Estimated by a model fitted to DFT

{"formula": "3C-SiC", "sg": "F-43m", "case": "diffusion of interstitial N, 1- charge state", "xc": "ML-estimated HSE06 hybrid DFT", "migration barrier [eV]": 2.4}
{"formula": "m-HfO2", "case": "complex formed by a Fe substitutional on Hf and a Cu interstitial defect (Fe_Hf–Cu_i)", "xc": "ML-estimated HSE06 hybrid DFT", "remark": "shallow levels aren't counted", "(+2/+1) level relative to the valence band maximum [eV]": 0.81}